Values estimated by a neural network.

When a KBr(110)/Ca2Nb2O7(110) junction is calculated with ML-r2SCAN+rVV10 (remark: this method failed a lab check), the work of separation is 0.42 J/m².